Estimates, from a fitted model

For each compound: ML-estimated fundamental band gap [eV]; ML-estimated volume per atom [Å³ per atom]
LiSnAsS4 2.09 22.8
Cu2ZnGe0.84Si0.16Se4 1.45 21.6
La3Se6Yb 1.16 26.9
Sc3SbGeTe7 0.41 28.9
Na2.5Nb0.6Y0.4Cl6 2.35 24.7
EuCdSiS4 2.64 23.4
La0.18Ho2.82NbO7 3.86 13.26
CaPdO2 (Pmna, #53) 1.41 12.69
Cs3Sb0.8Bi1.2I9 1.83 46.6
As3Hg4K 0.53 26.1
BTeBr 2.62 28.3
Ba2AgGe2.73Si0.27 0.37 27.6
Co3Ni7Te4O18 2.95 11.64
CuAl3As2Se2 2.14 22.0
Na2Hf3O7 5.28 12.72
Gd4GeO8 5.26 13.87
Na2Fe2Si3H4O12 2.90 10.55
In4NiTe3 (I4/mcm, #140) 0.34 26.9
Cd0.92Sr0.08TeSb0.01 1.53 33.7
Te0.94S0.06 0.44 33.2
CsErS0.8Se1.2 3.23 30.2
VBiS2O8 (P21/c, #14) 2.27 13.05
Na2ZnSi2S6 3.72 22.2
AgIn2I7 2.62 40.9